Task: estimate the ML-r2SCAN+rVV10 with HSE06 band edges result for the trigonal SrZn₂P₂(0001)/cubic Cu₃NbSe₄(110) heterojunction, fit 2.
Answer: valence offset (film less substrate) 0.58 eV

Task: estimate the ML-r2SCAN+rVV10 result for TiB(101) with a Cu(111) overlayer (remark: this method failed a lab check).
Answer: work of separation 3.45 J/m²

Task: estimate the ML-r2SCAN+rVV10 with HSE06 band edges result for the trigonal Hf₂N₂S(0001)/cubic GaAs(111)B heterojunction, fit 3.
Answer: valence offset (film less substrate) -1.02 eV

Task: estimate the ML-r2SCAN+rVV10 with HSE06 band edges result for the Hf(101̄0)/1L-GeSe junction (remark: this method failed a lab check).
Answer: electron barrier 1.05 eV

Task: estimate the ML-r2SCAN result for Er₅Pd₂In₄ (Pbam) (remark: 4f levels left out).
Answer: estimated band gap 0.00 eV

Q: What does ML-r2SCAN+rVV10 with HSE06 band edges give for the rhombohedral Ge₄As₂Te₇(0001)/orthorhombic La₂TiO₅(001) heterojunction?
A: The valence offset (film less substrate) is 1.74 eV.

Q: What does ML-r2SCAN give for SnAsP (Pbam)?
A: The estimated band gap is 0.90 eV.

Q: What does ML-r2SCAN give for a HfC/AlN(0001) Schottky contact?
A: The interface energy is 1.73 J/m².

Task: estimate the ML-r2SCAN result for the crystalline PtW/ZrO₂ interface (remark: a learned potential made the glass).
Answer: unrelaxed work of separation 3.04 J/m²

Task: estimate the ML-r2SCAN+rVV10 result for amorphous Bi49Si36Co15 oxide (remark: a learned potential made the glass).
Answer: formation energy -2.05 eV/atom

Q: What does an ML model of a dielectric-dependent hybrid with spin–orbit coupling give for the β-(Al₀.₇₅In₀.₂₅)₂O₃/β-Al₀.₂₅In₀.₂₅Ga₁.₅O₃ heterojunction, strained to β-Ga₂O₃ (010) (remark: this method failed a lab check)?
A: The hole barrier from the first layer into the second is -0.25 eV.

Task: estimate the ML-r2SCAN+rVV10 result for Lu₂RhSe₂ (R3̄m).
Answer: shear modulus 25.0 GPa

Task: estimate the ML-r2SCAN+rVV10 result for BiSb₉As₃S₂₀ (P1̄).
Answer: energy of formation -0.25 eV per atom

Task: estimate the ML-r2SCAN result for amorphous SiO2/HfO2 with an oxide layer of 50% Sc and 50% Y (remark: a learned potential made the glass; this method failed a lab check; the HfO2 is largely crystalline).
Answer: threshold shift -0.261 V

Q: What does ML-r2SCAN+rVV10 with HSE06 band edges give for a Gd_{Ba} center in Ba₃Al₃As₅ (R3̄c) (under the most favorable growth conditions for the defect) (remark: further charges may be stable)?
A: The formation energy with Fermi level in mid gap is 0.88 eV.

Q: What does ML-r2SCAN with HSE06 band edges give for a Ca_{Be} center in wurtzite-derived BeCN₂ (under the most favorable growth conditions for the defect) (remark: further charges may be stable)?
A: The formation energy with Fermi level in mid gap is 4.24 eV.

Task: estimate the ML-r2SCAN result for a neutral V_{Sb} center in Pd₈BiSb₂ (P1̄) (Sb-rich).
Answer: defect formation energy 2.50 eV

Task: estimate the ML-r2SCAN result for IrRu₂Al₂B (P4/mmm).
Answer: resistivity at 300 K 14.2 μΩ cm

Task: estimate the ML-r2SCAN on a learned potential's paths result for oxygen diffusion via vacancies in La₂YAl₃O₉ (P4̄2₁m) (ion charge: -2, path: the easiest).
Answer: migration barrier 0.52 eV

Task: estimate the ML model of a learned potential result for glassy SiAsSe (atomic ratio Si:As:Se = 5:29:66).
Answer: density 4.05 g/cm³

Task: estimate the ML-r2SCAN result for the (11-21) surface of YRhAg (P63/mmc).
Answer: work function 3.63 eV

Task: estimate the ML-r2SCAN result for a-NiTiAl (atomic ratio Ni:Ti:Al = 59:36:5) (remark: a learned potential made the glass).
Answer: density 6.94 g/cm³

Task: estimate the ML-r2SCAN result for Li₄Ag₂Mo₆O₂₁ (Cm).
Answer: energy of formation -2.01 eV per atom

Task: estimate the ML model of a dielectric-dependent hybrid with spin–orbit coupling result for the LaInO₃/BiScO₃ heterojunction, strained to BiInO₃ (001) (remark: this method failed a lab check).
Answer: electron barrier from the first layer into the second -0.86 eV

Q: What does ML-r2SCAN give for Y₈PdAg₂ (R3̄)?
A: The shear modulus is 20.5 GPa.

Task: estimate the ML-r2SCAN result for a-CoSiP (atomic ratio Co:Si:P = 70:17:13) (remark: a learned potential made the glass; the modulus is about 15% above a fully relaxed glass's).
Answer: Young's modulus 178 GPa

Q: What does ML-HSE06 with spin–orbit coupling give for In0.375Ga0.625As0.3125Sb0.6875/In0.5625Al0.4375As0.5P0.1875Sb0.3125 on GaSb(001) (remark: this method failed a lab check)?
A: The electron barrier from the first layer into the second is 0.23 eV.

Q: What does ML-r2SCAN give for the (Cr_Y + Y_Cr) defect complex in YCr₂O₄ (I4₁/a) (charge: 0)?
A: The energy to exchange two nearby atoms is 3.33 eV.

Q: What does ML-r2SCANh give for ScPaSe₄ (Pmc2₁) (remark: without LO-TO splitting)?
A: The top optical phonon is 254 cm⁻¹.

Task: estimate the ML-r2SCAN with HSE06's shift result for glassy Hf–Si–In–O–N (22.7 at.% Hf, 9.7 at.% Si, 3.6 at.% In, 51.1 at.% O and 12.8 at.% N) (remark: a learned potential made the glass; this method failed a lab check).
Answer: estimated Tauc gap 4.09 eV

Task: estimate the ML-r2SCAN result for the (11̄0) facet of PrPoO₄Br (P1̄) (from the bulk band edges) (remark: 4f levels left out).
Answer: ionization potential 6.83 eV

Q: What does ML-r2SCAN give for Co₂TaGe (P6₃/mmc)?
A: The energy of formation is -0.21 eV per atom.